Surrogate-model predictions

At the ML-predicted r2SCAN+rVV10 level, Pnma Ni$_2$Si(101) on top of R-3m RbTmO$_2$(10-11) (remark: this method failed a lab check: work of separation) shows a work of separation of 0.7 J/m². According to ML-predicted r2SCAN+rVV10, Fd-3m ScNi$_2$(111) on top of I4/mcm Fe$_2$B(101) has a work of separation of 3.9 J/m². According to ML-predicted r2SCAN+rVV10, Fm-3m Cu(100) on top of C2/m TaAs$_2$(20-1) has a work of separation of 2.4 J/m². At the ML-predicted r2SCAN+rVV10 level, F-43m NbFeSb(110) on top of Pbam PbZrO$_3$(100) shows a work of separation of 1.1 J/m². According to ML-predicted r2SCAN+rVV10, P6$_3$/mmc K$_3$Sb(0001) on top of R-3m SmSI(0001) has a work of separation of 0.4 J/m². At the ML-predicted r2SCAN+rVV10 level, P-3m1 PdTe$_2$(0001) on top of Fd-3m Fe$_3$O$_4$(111) shows a work of separation of 1.7 J/m². According to ML-predicted r2SCAN+rVV10, P-42$_1$c Pd$_4$Se(110) on top of Fm-3m CaF$_2$(110) (remark: this method failed a lab check: work of separation) has a work of separation of 0.8 J/m². At the ML-predicted r2SCAN+rVV10 level, Cmcm Ta$_3$N$_5$(110) on top of Cmce Bi$_2$TeO$_6$(010) shows a work of separation of 1.7 J/m². At the ML-predicted r2SCAN+rVV10 level, I4$_1$md NbAs(103) on top of Pnma Rb$_2$ZnCl$_4$(001) (remark: this method failed a lab check: work of separation) shows a work of separation of 0.4 J/m². At the ML-predicted r2SCAN+rVV10 level, Cmc21 Mg2PN3(100) on Fm-3m LiH(100) shows a work of separation of 0.6 J/m². According to ML-predicted r2SCAN+rVV10, P4$_2$/mnm TaO$_2$(100) on top of Fm-3m Mg$_2$Sn(110) (remark: this method failed a lab check: work of separation) has a work of separation of 1.2 J/m². At the ML-predicted r2SCAN+rVV10 level, Im-3m Fe(110) on top of P4/nmm InBi(001) shows a work of separation of 1.4 J/m².